| crystal | space group | theory | remark | result |
|---|---|---|---|---|
| P63/mmc C(0001) on F-43m GaN(100) | - | ML-r2SCAN+rVV10 | this method failed a lab check | work of separation (WoS) 0.47 J/m^2 |
| Ca2Mn4AlOs3 | P-4m2 | ML-r2SCAN | - | estimated E_gap 0.00 eV |
| Rb2CaCl4 | Pnma | ML-r2SCAN and r2SCAN+rVV10 | - | high-frequency dielectric constant 2.36 |
| YCu5 deposited on SiGe(110) | - | ML-r2SCAN with HSE06 band edges | this method failed a lab check | Schottky barrier height for electrons 0.56 eV |
| Mg4(OH)S3Br | P2_1/m | ML-HSE06+D3 | - | formation energy per atom -1.66 eV per atom |
| (013) LuPdNi surface | Pnma | ML-r2SCAN | - | E_surf 1.56 J/m^2 |
| WTeSe | Pm | ML-G0W0 with spin-orbit coupling | - | estimated E_gap 0.99 eV |
| (101) DyScS3 surface | Pnma | ML-r2SCAN | 4f levels left out | ionization potential 6.17 eV |
| (11-20) CuNi2Co3S8 surface | R3m | ML-r2SCAN | - | work function Φ 5.53 eV |
| β-In0.25Al0.75GaO3/β-Ga1.5Al0.5O3, pseudomorphic on β-AlGaO3(001) | - | an ML model of a dielectric-dependent hybrid+SOC | this method failed a lab check | conduction band offset (β-Al0.5Ga1.5O3 relative to β-Al0.75In0.25GaO3) 0.01 eV |
| P3121 GeO2(10-11) on P-3m1 CaMg2Bi2(0001), fit 2 | - | ML-r2SCAN+rVV10 with HSE06 band edges | - | valence band offset (GeO2 relative to CaMg2Bi2) -4.88 eV |
| AlFe15Co7Mo | P1 | ML-LDA | - | G 107 GPa |